Nb(110) on a Li2O(110) substrate by ML-r2SCAN+rVV10 (remark: this method failed a lab check) → work of interfacial separation per unit area 1.56 J m⁻²
RaZnV2O7 (space group C2/m) by ML-DFT-r2SCAN → static k value 11.5
CdAlSbS (space group R3m), C at the Sb position by ML-DFT-HSE06 (remark: further charges may be stable) → acceptor level (0/1-) above Ev 0.03 eV
TaC/ZnO(000-1) Schottky junction by ML-r2SCAN with HSE06 band edges (remark: this method failed a lab check) → n-SBH -0.02 eV
Li2MoO3(SeO3) (space group P213) by ML-DFT-r2SCAN → ε_inf 3.44
VCoPd2 (space group I4/mmm) by ML-DFT-r2SCAN → plasma energy ħω_p 3.76 eV
Y4CoAl (space group F-43m), neutral Al-site vacancy, Al-rich by ML-DFT-r2SCAN → ΔEf 2.36 eV
CuPt2S4(10-2) surface (space group P2/m), from the bulk band edges by ML-DFT-HSE06 → ionization potential 5.95 eV
Ce8BiSe3Te4 (space group R-3m) by ML-r2SCAN+rVV10 → bulk modulus B 56 GPa
ScGa2CON (space group R-3m), at 300 K by ML-DFT-r2SCAN → lattice thermal conductivity without isotope scattering 23.8 W/m·K
crystalline Sc3Hf on amorphous HfSiO4 by ML-DFT-r2SCAN (remark: a learned potential made the glass) → unrelaxed work of separation 3.79 J m⁻²
In(101) on a Ti-terminated PbTiO3(100) substrate by ML-r2SCAN+rVV10 with HSE06 band edges → n-SBH 0.61 eV
a-HfO2–AgHf interface by ML-DFT-r2SCAN (remark: a learned potential made the glass; this method failed a lab check) → effective work function of the metal on the dielectric 3.55 eV
RbMnI3 (space group P63/mmc) by ML-r2SCAN+U+rVV10 → mh* 1.43 m0
TiGe(112) surface (space group I41/amd) by ML-DFT-r2SCAN → electron work function 4.36 eV
Ge5P6Se5 (space group Pm) by ML-r2SCAN+rVV10 → mh* 0.57 m0
Fe6IrSi (space group P4/mmm), (112) surface by ML-DFT-r2SCAN → electron work function 4.83 eV
amorphous As45Te35S20 by ML-r2SCAN+D3 (remark: a learned potential made the glass) → ΔEf 0.06 eV per atom
W3MoO8 (space group I4/mcm) by ML-r2SCAN+rVV10 → direction-averaged coefficient of linear thermal expansion (CLTE) at 300 K 3.6 ppm/K
amorphous tungsten-gallium-iron-zirconium (64 at.% W, 17 at.% Ga, 12 at.% Fe and 7 at.% Zr) by ML-DFT-r2SCAN (remark: a learned potential made the glass) → energy of formation 0.30 eV per atom
SiSn (Sn fraction 0.03125)/SiGe (Ge fraction 0.3125) interface (substrate: Si0.75Ge0.25(001)) by ML-HSE06 + spin-orbit coupling (remark: this method failed a lab check) → valence band lineup (Si0.96875Sn0.03125 measured from Si0.6875Ge0.3125) -0.16 eV
melt-quenched amorphous Ti20Si13.3O66.7 by ML-r2SCAN with HSE06's shift (remark: a learned potential made the glass; this method failed a lab check) → predicted optical band gap (Tauc) 4.37 eV
Ti10ZnBi2SbOs(31-3) surface (space group C2/m) by ML-DFT-r2SCAN → E_surf 1.52 J m⁻²
stack with a mixed oxide of carbon (50%) and lutetium (50%) between amorphous SiO2 and amorphous HfO2 by ML-DFT-r2SCAN (remark: a learned potential made the glass; this method failed a lab check; the HfO2 is largely crystalline) → shift in threshold voltage -0.326 V
HoZr2Fe9Co3Pb (space group P2/c) by ML-DFT-r2SCAN → plasma energy ħω_p 2.56 eV
LaBiSe3 (space group Cm), at 300 K by ML-r2SCAN+rVV10 → lattice thermal conductivity without isotope scattering 1.21 W/m·K
RhIr2Pt (space group P4mm) by ML-DFT-r2SCAN → shear modulus G 173 GPa
Be3In2O4 (space group I-42m) by ML-DFT-r2SCAN → predicted bandgap 0.00 eV
YbMgSiSn (space group F-43m) by an ML model of the bands' velocities (r2SCAN, with PBEsol's spin-orbit correction) → unscreened plasma frequency ωp from the r²SCAN functional 3.54 eV
Au8Zn2Al3(401) surface (space group Cmmm) by ML-RPBE → *OOH adsorption energy ΔE from RPBE 2.88 eV
Sc2MoOs3 (space group P-3m1) by ML-DFT-r2SCAN → bulk modulus B 232 GPa
CsBiTeSe (space group R3m) by ML-DFT-PBEsol → shear modulus G 16.5 GPa